Learned estimates of DFT results for possibly hypothetical materials.

We ran ML-r²SCAN+rVV10 on amorphous Zn-S-Ge (29 at.% S and 27 at.% Ge, balance Zn) (remark: a learned potential made the glass) and found that its Young's modulus is 66 GPa. When a (10$\bar{1}$1)-oriented I1 Ni2 Pr2 surface in P6$_{3}$/mmc is calculated with ML-r²SCAN+rVV10, the surface energy is 0.99 J/m². When a Fm$\bar{3}$m CaF$_{2}$ (111)/Pm$\bar{3}$m SrMg (100) stack is calculated with ML-r²SCAN+rVV10 (remark: this method failed a lab check), the work of separation is 0.54 J/m². When amorphous P-Te (43 at.% Te, balance P) is calculated with ML-r²SCAN+rVV10 (remark: a learned potential made the glass), the Young's modulus is 23.0 GPa. We ran ML-r²SCAN+rVV10 with HSE06 band edges on S vacancy in TiS2 in R-3m (in the growth that favours it most) (remark: further charges may be stable) and found that its formation energy with Fermi level in mid gap is 1.25 eV. When Zr3Ru2Ga2 in I4/mmm is calculated with ML-r²SCAN, the estimated band gap is 0.00 eV. We ran ML-r²SCAN on a (221)-oriented As1 Cd1 Ge1 P1 surface in Cc and found that its ionization potential is 5.32 eV. When FeGe on CdTe(110) is calculated with ML-r²SCAN, the interface energy is 1.50 J/m². We ran ML-r²SCAN on Fe5P3 in I4/mcm and found that its formation energy is -0.25 eV per atom. When B2 Fe1 Mn1 Ni2 in P$\bar{4}$2m is calculated with ML-r²SCAN, the shear modulus is 118 GPa. We ran ML-HSE06 on an As-site vacancy in As4 Be1 Ge2 Mg1 in I$\bar{4}$ (remark: further charges may be stable) and found that its transition level above valence band (0/-1) is 0.52 eV. We ran ML-r²SCAN on the (210) surface of C21H15NO3 in P-1 (from the bulk band edges) and found that its ionization potential is 5.60 eV. We ran ML-r²SCAN on a (010)-oriented Ba1 Bi1 Cl1 O2 surface in Cmcm and found that its ionization potential is 5.97 eV. We ran ML-r²SCAN on ZnSi2N2 in P-3m1 and found that its bulk modulus is 138 GPa. When a (311)-oriented N8 Ni6 Y1 surface in Fm$\bar{3}$m is calculated with ML-r²SCAN, the adsorption energy of S by r2SCAN is -1.39 eV. When the (210) surface of BaTe in Fm-3m is calculated with ML-r²SCAN, the surface energy is 0.43 J/m². When the Ir (111)/LaGaO$_{3}$ (120) interface is calculated with ML-r²SCAN+rVV10 (remark: this method failed a lab check), the work of separation is 1.48 J/m². When an AlTc/a-HfO$_{2}$ gate stack is calculated with ML-r²SCAN (remark: a learned potential made the glass), the unrelaxed work of separation is 2.31 J/m². When a neutral S-site vacancy in Ca27 S25 Te2 in Immm (at the S-rich extreme) is calculated with ML-r²SCAN, the formation energy is 5.31 eV. We ran ML-r²SCAN on the GdB$_{6}$–AlAs (001) interface and found that its interface energy is 0.90 J/m². When ordered W$_{0.5}$Mo$_{0.5}$B$_{2}$ in Pmmn is calculated with ML-r²SCAN, the mean linear thermal expansion at 300 K is 4.6 ppm/K. When Al3 Mo1 Ta2 Zr6 in Immm is calculated with ML-r²SCAN, the estimated band gap is 0.00 eV. We ran ML-r²SCAN+rVV10 on 2L-InSiTe (remark: this method failed a lab check) and found that its work of separation is 0.258 J/m². We ran ML-r²SCAN on amorphous P-Si-Ni-Hf (17 at.% Si, 13 at.% Ni and 12 at.% Hf, balance P) (remark: a learned potential made the glass; the modulus is about 15% above a fully relaxed glass's) and found that its Young's modulus is 90 GPa. When ScB12 on Ga2AsSb(110) is calculated with ML-r²SCAN with HSE06 band edges (remark: this method failed a lab check), the electron barrier is -0.01 eV. We ran an ML model of a dielectric-dependent hybrid + SOC on KTa$_{x}$Sb$_{1-x}$O$_{3}$ (x = 0.75)/Ba$_{x}$Sr$_{1-x}$TiO$_{3}$ (x = 0.5), (001) orientation, at the in-plane lattice constant of SrTiO$_{3}$ (remark: this method failed a lab check) and found that its hole barrier from the first layer into the second is -0.82 eV. We ran ML-r²SCAN+rVV10 on the Ir (001)/Sr$_{2}$TiO$_{4}$ (001) interface (remark: this method failed a lab check) and found that its work of separation is 1.46 J/m². When the Zr$_{2}$Pd–ZnS (001) interface is calculated with ML-r²SCAN with HSE06 band edges (remark: this method failed a lab check), the electron barrier is 0.95 eV. We ran ML-r²SCAN on C4 Nb5 in P31m and found that its estimated band gap is 0.00 eV. We ran ML-r²SCAN+rVV10 with HSE06 band edges on the Pd (111)/LaGaO$_{3}$ (010) interface and found that its electron barrier is 3.40 eV. When amorphous Al-Bi-Ti-O (cation ratio Al:Bi:Ti = 75:19:6) is calculated with ML-r²SCAN (remark: a learned potential made the glass), the static dielectric constant is 12.5. We ran ML-r²SCAN on Mn2Hg3O8 in C2/m and found that its bulk modulus is 63 GPa.